Values estimated by a neural network for possibly hypothetical materials

With an ML model of a dielectric-dependent hybrid + spin-orbit coupling, we obtain for β-In0.5Ga1.5O3/β-Al1.5In0.25Ga0.25O3 on β-Al0.25Ga1.75O3(−201) (remark: this method failed a lab check) a hole barrier from the first layer into the second of 0.54 eV.
With an ML model of a dielectric-dependent hybrid + spin-orbit coupling, we obtain for the KNbO₃/Ba₀.₅Pb₀.₅Hf₀.₇₅Ti₀.₂₅O₃ heterojunction on a (001) SrSnO₃ substrate (remark: this method failed a lab check) a hole barrier from the first layer into the second of -0.43 eV.
With an ML model of a dielectric-dependent hybrid + spin-orbit coupling, we obtain for the PbZr₀.₂₅Ti₀.₇₅O₃/SrZr₀.₂₅Ti₀.₇₅O₃ heterojunction on a (001) KNbO₃ substrate (remark: this method failed a lab check) a hole barrier from the first layer into the second of 0.96 eV.
With an ML model of a dielectric-dependent hybrid + spin-orbit coupling, we obtain for the SrZr₀.₂₅Hf₀.₇₅O₃/LaGaO₃ heterojunction on a (001) KTaO₃ substrate (remark: this method failed a lab check) a hole barrier from the first layer into the second of -0.46 eV.